Surrogate-model predictions

crystal & system & theory & result \\
\hline
wurtzite GaN & Cl at a site normally held by N in the first coordination shell of substitutional F on the N site & ML-estimated HSE06 & binding energy for all-neutral constituents 0.82 eV \\
monoclinic ZrO2 & chlorine replacing an oxygen atom paired with sulfur at an oxygen site & estimated HSE06 & binding energy for Cl_O(0) + S_O(0) → Cl_O–S_O(0) 0.38 eV \\